Estimated by a model fitted to DFT

LaInO3 (110) [Pnma] with a Hf2S (10-10) [P6_3/mmc] overlayer; surrogate r2SCAN+rVV10 (remark: this method failed a lab check: work of separation); work of separation: 2.09 J/m²
ScPtSb (110) [F-43m] with a NbGa3 (001) [I4/mmm] overlayer; surrogate r2SCAN+rVV10 (remark: this method failed a lab check: work of separation); work of separation: 2.2 J/m²